Values estimated by a neural network for possibly hypothetical materials.

Crystal  Theory  Unrelaxed work of separation [J/m²]
GeS monolayer on a NiTe2 electrode  ML-r²SCAN+rVV10  0.36
PbI2 monolayer on a Nb2CS2 electrode  ML-r²SCAN+rVV10  0.21